About these data: all values are estimated by a machine-learned model of the named method and are neither calculated nor measured. Some random noise has been added.

Evaluating the pair binding energy for neutral defects (> 0 is attractive) for the (Ru_Cu + Pd_i) complex in cuprite (Cu2O) with surrogate HSE gives 0.91 eV.
Note that the surrogate HSE binding energy (neutral defects, isolated defects minus complex) for the Sb-Ag pair (Sb_Ti–Ag_i) in anatase titania (I41/amd) is 0.3 eV.
The table lists the surrogate HSE binding energy Eb (positive = bound) for neutral defects for a tellurium–hafnium defect pair (Te_P–Hf_i) in indium(III) phosphide (InP) as about -0.15 eV.
Estimated pair binding energy (neutral pair from neutral constituents, energy cost of separating the pair) for the Zr_Sr–V_O complex in tetragonal strontium titanate (I4/mcm) (surrogate HSE): about 0.0 eV.
With surrogate HSE, the E_bind (positive = bound) for neutral pair from neutral constituents for interstitial Ag next to interstitial B in wurtzite AlN (P63mc) is 1.39 eV.
Going by surrogate HSE, the pairing energy (neutral defects, isolated defects minus complex) for the Li–W complex (Li_i–W_i) in InGaZnO4 (No. 10, modeled as an ordered alloy) should be 0.2 eV.
Turning to the Co-Ba pair (Coᵢ–Ba_Zn) in zinc-blende ZnS, the surrogate HSE pair binding energy (energy cost of separating the pair) for neutral pair from neutral constituents amounts to 0.8 eV.
Surrogate HSE | a B self-interstitial complexed with Pd incorporated on the B sublattice in c-BN | association energy for neutral pair from neutral constituents (positive = bound) | about 1.93 eV
The short answer is that the surrogate HSE binding energy Eb (positive if bound) for neutral defects for a complex of a Pt atom occupying a Zn lattice site and a Sb atom occupying a S lattice site (PtZn–SbS) in zincblende ZnS (F-43m) is 3.7 eV.
When a nearest-neighbor Hf(Zr)–Mn(Zr) pair in monoclinic ZrO2 (P21/c) is treated with surrogate HSE, the binding energy (positive if they attract) (between neutral defects) is 0.6 eV.
Estimated pairwise binding energy for substitutional Ca on the Mo site in the first coordination shell of the Bi-on-Mo substitution in ML MoSe2 (remark: all defects neutral) (surrogate HSE): 0.9 eV.
For the E_b for neutral pair from neutral constituents (> 0 is attractive) of As on W's site next to N on S's site in 2H-WS2 (P63/mmc), surrogate HSE yields 0.09 eV.
System: a missing oxygen atom next to substitutional bismuth on the aluminum site in alpha-alumina; functional: surrogate HSE; pairing energy for neutral defects (isolated defects minus complex): about 3.3 eV.
The predicted neutral-state binding energy for the first-neighbour pair formed by the F adatom and an adsorbed Ta atom in ML WSe2, using surrogate HSE, is 3.12 eV.
